Estimates, from a fitted model

# ML-estimated nanoindentation hardness [GPa]; ML-estimated highest zone-centre phonon frequency [cm⁻¹]; ML-estimated fusion temperature [kelvin]
Cr6Ta7 7.8 317 2339
Mo2Pd 4.21 275 1993
Zr3CN 14.3 605 2619
Sn2Er2Se7 2.31 234 1278
Ba15Ge4 0.82 116 939
Pb2V5Si 5.6 393 1568
K0.1Na0.9Br 0.154 159 950
Zr3B2 14.1 661 2190
NbGa6 3.52 277 890
Ta0.74Hf0.26 2.65 168 2676
hexagonal Hf0.56Nb0.44B2 (No. 191) 19.3 830 3424
Ir5VTiTaZrHf 9.3 300 2251
Cs2Rh2PbSe2O11 3.79 875 1119
Ta4Co0.9Ru0.1C3 12.7 705 2718
LiIn2SbSe2 2.04 331 1016
AuPb2Pt3Pr 3.45 187 1356
Zn5Yb4Ge6 3.85 227 1218
cubic ZnLiB2 (No. 225) 10.0 944 1379
Fe2Ti2C3 12.6 765 1955
Ti6Ga3CuB4Mo 9.9 681 1816
Ru0.89Os0.08Ir0.03As1.9P0.1 10.4 363 1525
Fe3Br 2.73 295 1205
AgPH2S4 1.49 1735 608
LaO 5.0 304 2674
Hf2.22Ni2Sn0.78 11.5 260 1793
ReCl4O 1.58 864 422
IrAuSe2 2.59 276 1431
Al23Zr6 4.73 367 1586
MnIr2Ge 6.2 231 1656
GaNaS8Ge3 3.05 462 951
Zn2Eu 2.05 173 966
Nb2In9P9 5.3 382 1201